Values estimated by a neural network.

Crystal  Symmetry  Case  Functional  κ_L [W/m·K]
rhombohedral Be2 Sb3 Sc1 Se8  R3̄m  calculated at 300 K  ML-r²SCAN  1.5
tetragonal Mg1 Te2 Zn1  I4̄2d  calculated at 300 K  ML-r²SCAN+rVV10  12